Surrogate-model predictions

diamond cubic Si (Fd-3m), Na_i defect with Sb at a site normally held by Si as its nearest neighbour / estimated HSE06 / charge-conserving binding energy for Sb_Si(+1) + Na_i(+1) + 2 e⁻ → Sb_Si–Na_i(0): -0.05 eV
bulk hexagonal BN, first-neighbour pair formed by the N_B substitutional defect and the Ba-on-B substitution / surrogate HSE06 / complex binding energy for total charge +1: 2.45 eV
BeO (P63mc), interstitial iron diffusion, wurtzite, charge +2 / ML-estimated HSE06 / energy barrier for diffusion (excluding formation): 1.35 eV
rutile GeO2, Mn_i interstitial beside sulfur at an oxygen site / ML-estimated HSE06 (remark: shallow levels aren't counted) / +1/0 level relative to the VBM: 3.29 eV
zinc-blende CdTe, Cu on Cd's site next to Si on Cd's site / ML-predicted HSE06 / binding energy (positive if they attract) (Fermi level at the conduction band's bottom): 0.26 eV
wurtzite ZnO, complex of tantalum substituting for zinc and a vacancy on the oxygen site / ML-HSE06 (remark: shallow levels aren't counted) / +3/+2 charge-state transition energy above the VBM: 1.66 eV
ZrN (Fm-3m), Nb on the Zr site paired with a Zr vacancy, rock-salt / estimated r2SCAN / migration barrier: 4.43 eV
InP (F-43m), mobile interstitial Cu, q = +2, zinc-blende / ML-r2SCAN / diffusion barrier: 0.71 eV
orthorhombic YF3, Te on F moving with a neighbouring V_F, q = -2 / estimated HSE06 / activation energy for migration: 2.56 eV
bixbyite In2O3 (Ia-3), Al on In's site next to interstitial Li / estimated HSE06 / energy gain upon Al_In(0) + Li_i(+1) → Al_In–Li_i(+1): 0.2 eV
zinc-blende SiGe (F-43m), C on Si's site next to N on Ge's site, an ordered alloy / ML-estimated HSE06 (remark: shallow levels aren't counted) / thermodynamic 0/-1 level above the valence band: 0.65 eV
wurtzite GaN (P63mc), Hf on Ga's site next to Mn on Ga's site / ML-HSE06 / charge-conserving binding energy for Hf_Ga(+1) + Mn_Ga(+1) → Hf_Ga–Mn_Ga(+2): -0.23 eV
beta-Si3N4 (P63/m), C on N's site next to Nb on Si's site / ML-predicted HSE06 / binding energy for E_F pinned at the valence band's top: -0.8 eV
α-Al2O3 (R-3c), C_Al-Re_Al pair / ML-HSE06 / E_B (neutral): 1.93 eV
HfZrO4 (Pc), nearest-neighbor pair of a Co_i interstitial and titanium in place of one zirconium atom, an ordered alloy / surrogate HSE06 (remark: shallow levels aren't counted) / CBM-referenced depth of ε(+2/+1): 2.84 eV
hexagonal La2O3, Co interstitial with a single Cl atom replacing O as its nearest neighbour / surrogate HSE06 / energy released by the reaction Cl_O(+1) + Co_i(-1) → Cl_O–Co_i(0): 0.5 eV
quartz (SiO2) (P3221), Nb at a site normally held by Si as a nearest neighbour of the O monovacancy / ML-estimated HSE06 / pair binding energy at total charge -1: 1.14 eV
romarchite (SnO), Ti at a Sn site next to a Cr atom at an interstitial site / ML-predicted HSE06 / fixed-charge binding energy (q = +3): 0.21 eV
3C-SiC (F-43m), As on Si's site next to interstitial H / ML-HSE06 / binding energy (positive if they attract) (between neutral defects): 1.4 eV
WS2 (P63/mmc), interstitial Mo diffusion, bulk 2H, charge 0 / ML-r2SCAN / rate-limiting migration barrier: 1.25 eV
MgO (Fm-3m), Li_Mg-Zr_Mg complex / estimated HSE06 (remark: shallow levels aren't counted) / (+1/0) level measured from the valence band maximum: 5.17 eV
CuAu-I ordered InGaAs2 (P-4m2), O on As's site next to interstitial Cl, an ordered alloy / ML-HSE06 / neutral-state association energy: 1.62 eV
monoclinic ZrO2 (P21/c), extra, interstitial Cu atom beside Hf replacing a Zr atom / ML-predicted HSE06 / binding energy (positive if they attract) (Hf_Zr(0) + Cu_i(+1) → Hf_Zr–Cu_i(+1)): 0.02 eV
wurtzite AlN, complex of O at a N site and O replacing a N atom / surrogate HSE06 (remark: shallow levels aren't counted) / transition level above valence band (+2/0): 4.26 eV
germanium, nearest-neighbour configuration of C occupying one Ge site and a single Sb atom replacing Ge / ML-estimated HSE06 (remark: shallow levels aren't counted) / +1/0 level, VBM-referenced: 0.64 eV
diamond (C), Al atom occupying a C site paired with a Pd_C substitution / ML-predicted HSE06 / binding energy for E_F pinned at the valence band's top: 3.94 eV
Y2O3 (Ia-3), S on O moving with a neighbouring V_O [0], bixbyite / estimated r2SCAN / energy barrier for diffusion (excluding formation): 2.95 eV
zinc-blende GaP, Lu substituting for Ga next to substitutional W on the Ga site / estimated HSE06 / defect-pair binding energy for Lu_Ga(0) + W_Ga(-1) → Lu_Ga–W_Ga(-1): 0.14 eV
zinc-blende GaAs, Te on As's site next to interstitial Na / ML-HSE06 (remark: shallow levels aren't counted) / transition level above valence band (+2/0): 1.25 eV
HfO2, N(O) diffusing via V(O) carrying total charge 0, polar orthorhombic / surrogate r2SCAN / energy barrier for diffusion (excluding formation): 1.98 eV
zinc-blende ZnS (F-43m, No. 216), vanadium hopping between interstitial positions, charge state +2 / surrogate r²SCAN / migration barrier: 1.23 eV
bulk 2H-WSe2, Cd on W's site next to Ge on W's site / ML-HSE06 (remark: shallow levels aren't counted) / distance of the 0/-1 level below the conduction band: 1.03 eV